1. TiV5Sb2 [P-4m2]: ML-r²SCAN elastic constant C33 281 GPa
2. Sr2Mg2Ga [P6/mmm, #191]: ML-r²SCAN elastic constant C33 49 GPa
3. ordered Hf0.5Ti0.5CoIrRh [P-4m2, #115]: ML-r²SCAN elastic constant C33 312 GPa
4. MnBe2FeSiGe [I-42m, #121]: ML-r²SCAN elastic constant C33 216 GPa
5. Bi3GaSe6 [Cmc21, #36]: ML-r2SCAN+rVV10 elastic constant C33 76 GPa
6. C28F28CuV2O8 [P-1, #2]: ML-r2SCAN+rVV10 elastic constant C33 31 GPa
7. MgGa [Pnma, #62]: ML-r²SCAN elastic constant C33 96 GPa
8. C16H36Li2N8O8 [P-1, #2]: ML-r2SCAN+rVV10 elastic constant C33 34 GPa
9. La2Ta2Sn [P4/mbm, #127]: ML-r²SCAN elastic constant C33 114 GPa
10. Y24Al4Fe12Ag3Au8 [R3m]: ML-r²SCAN elastic constant C33 116 GPa
11. Ti2IrGa3 [P4/mmm, #123]: ML-r²SCAN elastic constant C33 204 GPa
12. CuRh6Sb [P4/mmm]: ML-r²SCAN elastic constant C33 299 GPa